Estimates, from a fitted model

# ML-estimated volume per atom [Å³]; ML-estimated Young modulus [GPa]; ML-estimated enthalpy of formation [eV per atom]; ML-estimated bulk modulus [gigapascals]
Ca2As2O6F 13.42 99 -2.51 80
Al4H2WN6O19 12.06 51 -1.32 33.3
Cu2Sc8CeGe8 18.94 150 -0.87 94
CaErAgS3 21.7 81 -1.81 64
Pmmn FeAlN2 10.51 222 -0.86 184
MoKNaH4O6 12.66 33.0 -1.61 24.9
P3H9N5Cl3O4 11.96 23.2 -0.93 16.1
AgTlBaTe3 32.5 38.5 -0.78 29.3
Zr2HP3O12 13.50 109 -2.89 72
Mn2Ir7O16 11.05 202 -1.06 242
Li2Ga2Mo3O10 10.59 176 -2.15 145
ZrSrNa2Si2O7F2 13.28 109 -3.31 78
SrNaP 25.5 69 -0.97 41.7
Zn5Sc4 18.46 120 -0.45 81
Sr2H10C10N4O11 10.54 31.5 -0.90 23.4
AgMn3Na2Te4ClO14 14.23 80 -1.51 71
CaH2Se2O8 12.61 54 -1.38 41.3
Al3VLa 19.47 143 -0.39 89
NiCaAs2O7 12.29 114 -1.90 85
HS2C2NF10 13.42 10.2 -1.24 8.3
Nd4S3N4 18.14 126 -1.76 104
Mg3K4F10 13.64 89 -3.53 63
P21 Na3SrAsCO7 13.37 64 -2.17 51
Rh3Mg2Rb8K3F24 16.29 59 -2.84 44.9
PtLiSi 14.34 110 -0.72 124
Zr4CdCu3Te12 28.1 52 -0.73 45.3
K3ClO5 16.93 27.3 -1.24 25.3
Se3Pd 21.8 49.0 -0.22 37.3
Si2H6SBrN3O 12.95 31.2 -0.92 20.9
Ag12CoH12O8F4 11.88 33.1 -0.75 51
TaTb 24.1 92 0.06 85
KRb2Sc0.96Cr0.04F6 18.21 51 -3.54 39.6